amorphous Al2Si2O7 on 4H-SiC / ML-r2SCAN with hybrid band edges (remark: a learned potential made the glass; this method failed a lab check) / CBO (insulator relative to the semiconductor): 1.93 eV
Ge0.8Si0.2O1.22N0.52/GaN insulator-semiconductor interface / ML-r2SCAN with hybrid band edges (remark: a learned potential made the glass; this method failed a lab check) / CBO (insulator relative to the semiconductor): 1.07 eV
TixZr1−xO2 (x = 0.7)/GaN insulator-semiconductor interface / ML-r2SCAN with hybrid band edges (remark: a learned potential made the glass; this method failed a lab check) / CBO (insulator relative to the semiconductor): 0.72 eV
amorphous Y0.8Mg0.2O1.4 on InGaP2 / ML-r2SCAN with hybrid band edges (remark: a learned potential made the glass; this method failed a lab check) / CBO (insulator relative to the semiconductor): 1.67 eV
Mg0.8Sc0.2O0.94N0.1/GaN insulator-semiconductor interface / ML-r2SCAN with hybrid band edges (remark: a learned potential made the glass; this method failed a lab check) / CBO (insulator relative to the semiconductor): 0.88 eV
Al0.9Si0.1O1.55/GaN insulator-semiconductor interface / ML-r2SCAN with hybrid band edges (remark: a learned potential made the glass; this method failed a lab check) / CBO (insulator relative to the semiconductor): 2.83 eV
amorphous La0.7Ca0.3O1.35 on GaN / ML-r2SCAN with hybrid band edges (remark: a learned potential made the glass; this method failed a lab check) / CBO (insulator relative to the semiconductor): 1.54 eV
BeO/WSe2 monolayer insulator-semiconductor interface / ML-r2SCAN with hybrid band edges (remark: a learned potential made the glass; this method failed a lab check) / CBO (insulator relative to the semiconductor): 3.28 eV
HfO0.8N0.8/GaAs insulator-semiconductor interface / ML-r2SCAN with hybrid band edges (remark: a learned potential made the glass; this method failed a lab check) / CBO (insulator relative to the semiconductor): 1.05 eV
Sn0.5Mg0.5O1.09N0.27/4H-SiC insulator-semiconductor interface / ML-r2SCAN with hybrid band edges (remark: a learned potential made the glass; this method failed a lab check) / CBO (insulator relative to the semiconductor): -1.61 eV
TixSi1−xO2 (x = 0.6)/SiGe insulator-semiconductor interface / ML-r2SCAN with hybrid band edges (remark: a learned potential made the glass; this method failed a lab check) / CBO (insulator relative to the semiconductor): 1.11 eV
amorphous Nd1O1.09N0.27 on 4H-SiC / ML-r2SCAN with hybrid band edges (remark: a learned potential made the glass; this method failed a lab check; 4f levels left out) / CBO (insulator relative to the semiconductor): -0.41 eV
Ca0.9Al0.1O1.05/Ge7Sn insulator-semiconductor interface / ML-r2SCAN with hybrid band edges (remark: a learned potential made the glass; this method failed a lab check) / CBO (insulator relative to the semiconductor): 2.67 eV
amorphous Al0.5Si0.5O1.07N0.46 on monolayer MoS2 / ML-r2SCAN with hybrid band edges (remark: a learned potential made the glass; this method failed a lab check) / CBO (insulator relative to the semiconductor): 2.27 eV
Nb0.9Si0.1O2.45/Ge insulator-semiconductor interface / ML-r2SCAN with hybrid band edges (remark: a learned potential made the glass; this method failed a lab check) / CBO (insulator relative to the semiconductor): 1.07 eV
Ge0.7Er0.3O1.85/Ge insulator-semiconductor interface / ML-r2SCAN with hybrid band edges (remark: a learned potential made the glass; this method failed a lab check; 4f levels left out) / CBO (insulator relative to the semiconductor): 1.61 eV
amorphous Ti0.6Sc0.4O1.1N0.47 on GaN / ML-r2SCAN with hybrid band edges (remark: a learned potential made the glass; this method failed a lab check) / CBO (insulator relative to the semiconductor): 0.35 eV
Zr0.6Zn0.4O1.6/InAlAs2 insulator-semiconductor interface / ML-r2SCAN with hybrid band edges (remark: a learned potential made the glass; this method failed a lab check) / CBO (insulator relative to the semiconductor): 1.18 eV
DyTaO4/4H-SiC insulator-semiconductor interface / ML-r2SCAN with hybrid band edges (remark: a learned potential made the glass; this method failed a lab check; 4f levels left out) / CBO (insulator relative to the semiconductor): 0.30 eV
La0.8Ba0.2O1.4/4H-SiC insulator-semiconductor interface / ML-r2SCAN with hybrid band edges (remark: a learned potential made the glass; this method failed a lab check) / CBO (insulator relative to the semiconductor): -0.12 eV
Nb0.9Sc0.1O2.4/4H-SiC insulator-semiconductor interface / ML-r2SCAN with hybrid band edges (remark: a learned potential made the glass; this method failed a lab check) / CBO (insulator relative to the semiconductor): -0.16 eV
Ge0.9Ga0.1O1.95/4H-SiC insulator-semiconductor interface / ML-r2SCAN with hybrid band edges (remark: a learned potential made the glass; this method failed a lab check) / CBO (insulator relative to the semiconductor): -0.05 eV
amorphous Ta0.7Ge0.3O2.35 on 4H-SiC / ML-r2SCAN with hybrid band edges (remark: a learned potential made the glass; this method failed a lab check) / CBO (insulator relative to the semiconductor): 0.60 eV
P0.8Be0.2O2.2/4H-SiC insulator-semiconductor interface / ML-r2SCAN with hybrid band edges (remark: a learned potential made the glass; this method failed a lab check) / CBO (insulator relative to the semiconductor): 4.55 eV